Machine-learning estimates for real and hypothetical materials.

KLaRuH6 in F-43m, cubic by ML-r2SCAN → mean electron mass 0.94 m_e
ordered Sr0.5Ca0.5TiO3 in Pmc21, orthorhombic by ML-r2SCAN → energy of formation -3.45 eV/atom